Estimated by a model fitted to DFT

Q: What does ML-estimated HSE06 hybrid DFT give for a complex of an oxygen interstitial defect and a scandium atom occupying a silicon lattice site in 4H-SiC?
A: The binding energy (positive if they attract) (Sc_Si(-1) + O_i(-2) → Sc_Si–O_i(-3)) is -0.15 eV.

Q: What does ML-estimated HSE06 hybrid DFT give for B on Hf's site next to C on O's site in monoclinic HfO2 (space group P21/c) (remark: shallow levels aren't counted)?
A: The transition level above valence band (+1/-3) is 3.73 eV.